Learned estimates of DFT results for real and hypothetical materials (not simulated directly)

[ML-r²SCAN with HSE06 band edges] Sc3YO6 [Ia-3], holmium-on-yttrium substitution (HoY), in the growth limit that most favours this defect (remark: further charges may be stable): ΔH_f (E_F = E_VBM + E_g/2) = -0.06 eV
[an ML model of the study of a defect (r²SCAN, against HSE06's band edges)] BiY3O6 [R-3], rhodium-on-yttrium substitution (RhY) (remark: further charges may be stable): E_f(defect) at E_F = (E_V + E_C)/2 for the most favorable chemical potentials = 0.84 eV
[ML-r²SCAN with HSE06 band edges] Ba4GeZr2O10 [Cmce], oxygen vacancy (VO), in the growth limit that most favours this defect (remark: further charges may be stable): ΔH_f (E_F = E_VBM + E_g/2) = 0.90 eV
[ML-r²SCAN with HSE06 band edges] MgZnO2 [R-3m], Sn on Zn's site, in the growth that favours it most (remark: further charges may be stable): ΔH_f (E_F = E_VBM + E_g/2) = 0.08 eV
[ML-r²SCAN with HSE06 band edges] La2WO6 [P212121], Ho on La's site, in the growth that favours it most (remark: further charges may be stable): ΔH_f (E_F = E_VBM + E_g/2) = 0.23 eV
[ML-r²SCAN+rVV10 with HSE06 band edges] Ag9Sb2AsSe12 [Pmn21], tin-on-antimony substitution (SnSb), in the growth limit that most favours this defect (remark: further charges may be stable): ΔH_f (E_F = E_VBM + E_g/2) = 0.26 eV
[ML-r²SCAN with HSE06 band edges] Pb17K14O24 [P1], lanthanum-on-potassium substitution (LaK), in the growth limit that most favours this defect (remark: further charges may be stable): ΔH_f (E_F = E_VBM + E_g/2) = 0.96 eV
[ML-r²SCAN with HSE06 band edges] Cu2HgGeTe3S [Cm], S vacancy, in the growth that favours it most (remark: further charges may be stable): ΔH_f (E_F = E_VBM + E_g/2) = 1.14 eV
[an ML model of the study of a defect (r²SCAN, against HSE06's band edges, with one trapped carrier's self-interaction removed)] orthorhombic AlKO2, zinc-on-aluminum substitution (ZnAl) (remark: further charges may be stable): E_f(defect) at E_F = (E_V + E_C)/2 for the most favorable chemical potentials = 0.22 eV
[ML-r²SCAN with HSE06 band edges] ZnGeAsP [I212121], Cu on Zn's site, in the growth that favours it most (remark: further charges may be stable): ΔH_f (E_F = E_VBM + E_g/2) = 0.10 eV
[ML-r²SCAN with HSE06 band edges] SnSrO3 [Pm-3m], antisite strontium on the tin sublattice (SrSn), in the growth limit that most favours this defect (remark: further charges may be stable): ΔH_f (E_F = E_VBM + E_g/2) = 4.34 eV
[ML-r²SCAN with HSE06 band edges] Mg3CaSiN4 [I41/a], germanium-on-silicon substitution (GeSi), in the growth limit that most favours this defect (remark: further charges may be stable): ΔH_f (E_F = E_VBM + E_g/2) = 0.25 eV
[ML-r²SCAN with HSE06 band edges] Bi3InO6 [R-3], Sn on Bi's site, in the growth that favours it most (remark: further charges may be stable): ΔH_f (E_F = E_VBM + E_g/2) = 1.02 eV
[ML-r²SCAN with HSE06 band edges] SnAg2GeS4 [Pmn21], antimony-on-germanium substitution (SbGe), in the growth limit that most favours this defect (remark: further charges may be stable): ΔH_f (E_F = E_VBM + E_g/2) = 1.02 eV
[ML-r²SCAN+rVV10 with HSE06 band edges] HgBaSe2 [Pmc21], praseodymium-on-barium substitution (PrBa), in the growth limit that most favours this defect (remark: further charges may be stable): ΔH_f (E_F = E_VBM + E_g/2) = -0.16 eV
[ML-r²SCAN with HSE06 band edges] In2GaBiSe6 [P21/m], interstitial hydrogen atom (H_i), in the growth limit that most favours this defect (remark: further charges may be stable): ΔH_f (E_F = E_VBM + E_g/2) = 1.13 eV
[ML-r²SCAN+rVV10 with HSE06 band edges] ordered Hg0.5Zn0.5Te [Pna21], platinum-on-zinc substitution (PtZn), in the growth limit that most favours this defect (remark: further charges may be stable): ΔH_f (E_F = E_VBM + E_g/2) = 1.54 eV
[ML-r²SCAN with HSE06 band edges] Cu2SiS3 [Cc], iron-on-silicon substitution (FeSi), in the growth limit that most favours this defect (remark: further charges may be stable): ΔH_f (E_F = E_VBM + E_g/2) = 0.28 eV
[an ML model of the study of a defect (r²SCAN+rVV10, against HSE06's band edges, with one trapped carrier's self-interaction removed)] HfGeS3 [Pnma], Ga on Hf's site (remark: further charges may be stable): E_f(defect) at E_F = (E_V + E_C)/2 for the most favorable chemical potentials = 0.96 eV
[an ML model of the study of a defect (r²SCAN, against HSE06's band edges)] GaZn3AgS5 [P1], iodine-on-gallium substitution (IGa) (remark: further charges may be stable): E_f(defect) at E_F = (E_V + E_C)/2 for the most favorable chemical potentials = 3.09 eV
[ML-r²SCAN with HSE06 band edges] Al6Ba2O11 [Pnnm], barium self-interstitial (Ba_i), in the growth limit that most favours this defect (remark: further charges may be stable): ΔH_f (E_F = E_VBM + E_g/2) = 2.01 eV
[ML-r²SCAN with HSE06 band edges] CsPr(CO3)2 [C2/c], Mg on Pr's site, in the growth that favours it most (remark: further charges may be stable): ΔH_f (E_F = E_VBM + E_g/2) = 0.48 eV
[ML-r²SCAN with HSE06 band edges] pectolite (NaCa2Si3O9H), lead-on-oxygen substitution (PbO), in the growth limit that most favours this defect (remark: further charges may be stable): ΔH_f (E_F = E_VBM + E_g/2) = 5.26 eV
[ML-r²SCAN+rVV10 with HSE06 band edges] BaSnS3 [Pnma], K on Ba's site, in the growth that favours it most (remark: further charges may be stable): ΔH_f (E_F = E_VBM + E_g/2) = 0.39 eV
[ML-r²SCAN with HSE06 band edges] Y3Ga5O12 [Ia-3d], N on O's site, in the growth that favours it most (remark: further charges may be stable): ΔH_f (E_F = E_VBM + E_g/2) = 2.50 eV
[ML-r²SCAN with HSE06 band edges] CaTiSiO5 [C2/c], Al on Ti's site, in the growth that favours it most (remark: further charges may be stable): ΔH_f (E_F = E_VBM + E_g/2) = 0.45 eV
[ML-r²SCAN with HSE06 band edges] Ba3Al12S20 [Pmn21], S vacancy, in the growth that favours it most (remark: further charges may be stable): ΔH_f (E_F = E_VBM + E_g/2) = 1.13 eV
[ML-r²SCAN+rVV10 with HSE06 band edges] Nb2MgS4 [P-1], interstitial hydrogen atom (H_i), in the growth limit that most favours this defect (remark: further charges may be stable): ΔH_f (E_F = E_VBM + E_g/2) = 1.51 eV
[an ML model of the study of a defect (r²SCAN+rVV10, against HSE06's band edges)] Rb2CsP [Fm-3m], rubidium vacancy (VRb) (remark: further charges may be stable): E_f(defect) at E_F = (E_V + E_C)/2 for the most favorable chemical potentials = 0.06 eV
[ML-r²SCAN+rVV10 with HSE06 band edges] AuBS2 [I-42d], boron self-interstitial (B_i), in the growth limit that most favours this defect (remark: further charges may be stable): ΔH_f (E_F = E_VBM + E_g/2) = 3.92 eV
[an ML model of the study of a defect (r²SCAN+rVV10, against HSE06's band edges)] CdAg2SiTeSe3 [Cm], interstitial magnesium atom (Mg_i) (remark: further charges may be stable): E_f(defect) at E_F = (E_V + E_C)/2 for the most favorable chemical potentials = 2.17 eV
[an ML model of the study of a defect (r²SCAN, against HSE06's band edges)] Ca2Ta2O7 [Fd-3m], interstitial Sn (remark: further charges may be stable): E_f(defect) at E_F = (E_V + E_C)/2 for the most favorable chemical potentials = 3.25 eV